Predictions of a model fitted to DFT for materials that may not exist (not calculations).

When the (110) cubic intermetallic CuAuSn$_2$ surface in Fm$\bar{3}$m is calculated with an ML model of the study of adsorption in HSE06 (starting from r2SCAN's structures), the H adsorption energy (HSE06) is 0.18 eV.
We ran ML-RPBE on the (0001) surface of Ti5Al2N3 in R-3m and found that its ΔE_S (RPBE) is -3.46 eV.
We ran ML-RPBE on the (10$\bar{1}$7) rhombohedral intermetallic Zr$_2$AgAl$_3$ surface in R$\bar{3}$m and found that its ΔE_H (RPBE) is -0.58 eV.
We ran ML-r²SCAN on the (331) surface of CaAgZnAl in F-43m and found that its H$_2$O adsorption energy using the regularized-restored SCAN (r²SCAN) functional is -0.76 eV.
When the (021) surface of Rb3AlP2 in Ibam is calculated with an ML model of the study of adsorption in HSE06 (starting from r2SCAN's structures), the S adsorption energy (HSE06) is -1.45 eV.
When the (010) surface of Ta2CSe in P-1 is calculated with ML-RPBE, the ΔE_O (RPBE) is -0.77 eV.
We ran an ML model of the study of adsorption in HSE06+D4 (starting from r2SCAN's structures) on the (111) orthorhombic Sc$_2$MgGeP$_4$ surface in C222 and found that its HSE06+D4 adsorption energy of hydrogen is -0.48 eV.
When the (11$\bar{2}$0) hexagonal zirconium niobium mercury carbide ZrNbHgC surface in P6$_3$mc is calculated with ML-r²SCAN, the H$_2$O adsorption energy using the regularized-restored SCAN (r²SCAN) functional is -1.21 eV.